Task: estimate the ML-HSE06 + spin-orbit coupling result for AlP0.6875Sb0.3125/In0.1875Ga0.8125As0.75Sb0.25 on GaAs(001) (remark: this method failed a lab check).
Answer: E_c(In0.1875Ga0.8125As0.75Sb0.25) - E_c(AlP0.6875Sb0.3125) -0.03 eV

Q: What does ML-HSE06 + spin-orbit coupling give for the interface of InP0.1875As0.8125 with Al0.0625In0.9375As on In0.625Ga0.375Sb(001) (remark: this method failed a lab check)?
A: The E_c(In0.9375Al0.0625As) - E_c(InAs0.8125P0.1875) is 0.00 eV.